Machine-learning estimates, not calculations

We ran ML-HSE06 on a nearest-neighbor pair of interstitial Mn and a Cr_i interstitial in diamond cubic Si (space group Fd-3m) and found that its reaction energy gain for Cr_i(+1) + Mn_i(+1) → Cr_i–Mn_i(+2) is 0.35 eV.
We ran ML-estimated HSE06 on the first-neighbour pair formed by P on the Ge sublattice and one Cr atom in an interstitial position in quartz-type GeO2 and found that its binding energy associated with P_Ge(+1) + Cr_i(-1) → P_Ge–Cr_i(0) is 1.63 eV.
We ran estimated HSE06 on the Zr_Al-Ni_i pair in α-Al2O3 (remark: shallow levels aren't counted) and found that its location of ε(+3/+2) above the valence band edge is 2.23 eV.
When a nearest-neighbor pair of a Li_i interstitial and a chromium atom at an interstitial site in zinc-blende GaAs (space group F-43m) is calculated with estimated HSE06, the reaction energy gain for Cr_i(+1) + Li_i(+1) → Cr_i–Li_i(+2) is -0.14 eV.
When Al on C's site next to interstitial Li in diamond is calculated with ML-estimated HSE06, the binding energy associated with Al_C(0) + Li_i(+1) → Al_C–Li_i(+1) is 1.33 eV.
When a nearest-neighbor pair of a missing oxygen atom and aluminum substituting for scandium in bixbyite Sc2O3 is calculated with estimated HSE06 (remark: shallow levels aren't counted), the transition level above valence band (+1/0) is 4.39 eV.
We ran ML-estimated HSE06 on a vacancy of Si next to interstitial K in β-Si3N4 (remark: shallow levels aren't counted) and found that its ε(-2/-3) − E_V is 2.65 eV.
When an extra Be atom between lattice sites and Mo on the In sublattice on neighbouring sites in bixbyite In2O3 (space group Ia-3) is calculated with ML-estimated HSE06 (remark: shallow levels aren't counted), the energy of the +3/+2 transition above the valence band top is 2.28 eV.
We ran surrogate HSE06 hybrid DFT on a complex of selenium at the oxygen position and the vanadium interstitial in B1 magnesium oxide and found that its binding energy (positive if they attract) (between neutral defects) is 0.47 eV.
When the Ge_Si-Li_i pair in Si2N2O (space group Cmc21) is calculated with ML-estimated HSE06 (remark: shallow levels aren't counted), the E(-1/-3) − E_VBM is 6.61 eV.
We ran estimated HSE06 on Lu on Hf's site next to Se on O's site in monoclinic HfO2 (remark: shallow levels aren't counted) and found that its transition level above valence band (+3/+1) is 1.41 eV.
We ran ML-estimated HSE06 on Be at a Sn site next to a S_O substitution in rutile SnO2 and found that its binding energy associated with Be_Sn(-2) + S_O(0) → Be_Sn–S_O(-2) is 0.91 eV.
We ran estimated HSE06 on silver replacing an aluminum atom paired with a Ga_Al substitution in B3 AlAs (remark: shallow levels aren't counted) and found that its position of the +1/0 level above the VBM is 0.12 eV.
When the Be interstitial with a single Cl interstitial as its nearest neighbour in zircon, ZrSiO4 is calculated with ML-predicted HSE06 (remark: shallow levels aren't counted), the +1/-1 ionization level above the VBM is 5.4 eV.
When Ge substituting for Al and one Fe atom in an interstitial position side by side in wurtzite AlN is calculated with ML-predicted HSE06, the neutral binding energy is 0.84 eV.
We ran surrogate HSE06 on a V_Ga vacancy beside a Mn_Ga substitution in β-Ga2O3 (space group C2/m) (remark: shallow levels aren't counted) and found that its transition level above valence band (-2/-3) is 2.76 eV.
We ran surrogate HSE06 on the nearest-neighbour pair of an extra F atom between lattice sites and one Zr atom in place of a host In atom in InGaZnO4 (space group P2/m) (an ordered alloy) and found that its binding energy with pair and constituents neutral is 2.63 eV.
We ran ML-estimated r2SCAN on Sb_Cd with a neighbouring V_Cd in the -2 charge state in CdTe (zinc-blende) and found that its energy barrier for diffusion (excluding formation) is 1.26 eV.
We ran ML-predicted HSE06 on palladium replacing a carbon atom paired with platinum on the carbon site in 3C-SiC (remark: shallow levels aren't counted) and found that its position of the 0/-1 level above the VBM is 1.64 eV.
We ran ML-estimated HSE06 on a complex of O replacing a Zr atom and Sc at a Hf site in HfZrO4 (space group Pc) (an ordered alloy) and found that its binding energy (positive if they attract) (O_Zr(-4) + Sc_Hf(-1) → O_Zr–Sc_Hf(-5)) is -0.1 eV.
When N occupying one Te site next to Mn on the Zn sublattice in ZnTe (space group F-43m) is calculated with ML-predicted HSE06 (remark: shallow levels aren't counted), the energy of the 0/-1 transition above the valence band top is 0.56 eV.
We ran estimated HSE06 on As on O's site next to Hf on Al's site in rhombohedral perovskite LaAlO3 (remark: shallow levels aren't counted) and found that its +1/0 charge-state transition energy above the VBM is 2.33 eV.
We ran ML-estimated HSE06 on the Ge interstitial with a single Te atom replacing Ge as its nearest neighbour in α-Ge and found that its energy lowering upon pairing, Te_Ge(+2) + Ge_i(0) + e⁻ → Te_Ge–Ge_i(+1) is 0.47 eV.
When a Nb_Sn substitution next to the Sn vacancy in romarchite (SnO) is calculated with ML-estimated HSE06, the equilibrium binding energy at the valence band's top is 0.72 eV.
We ran estimated r2SCAN on the interstitial C atom carrying total charge -2 in SiO2 (α-quartz) and found that its hopping barrier for long-range diffusion is 2.16 eV.
When the +3 state of Mn_i in wurtzite GaN is calculated with estimated HSE06, the diffusion barrier is 1.37 eV.
When Be migration by the vacancy mechanism in TaN (space group P-6m2) (WC-type, on N's site, paired with a vacancy of N) is calculated with ML-predicted r2SCAN, the migration barrier is 4.43 eV.
We ran surrogate HSE06 on As migration by the interstitial mechanism in LiTaO3 (space group R3c) (rhombohedral, charge -1) and found that its long-range migration barrier is 0.75 eV.
When a complex of a selenium atom occupying a nitrogen site and interstitial fluorine in cubic BN is calculated with estimated HSE06, the binding energy (positive if they attract) (Se_N(+1) + F_i(+1) → Se_N–F_i(+2)) is -0.37 eV.
When a nearest-neighbor pair of a Zr_Hf substitution and W on the Hf site in hafnon, HfSiO4 is calculated with ML-HSE06, the binding energy of the pair in charge state +2 is -0.08 eV.
When an extra, interstitial copper atom next to a titanium interstitial in anatase TiO2 is calculated with ML-HSE06 (remark: shallow levels aren't counted), the thermodynamic +2/+1 level above the valence band is 3.62 eV.
We ran ML-estimated HSE06 on a nearest-neighbor pair of an O vacancy and a Si_O substitution in m-ZrO2 and found that its binding energy with the Fermi level at the host's own trapped hole's level is -1.59 eV.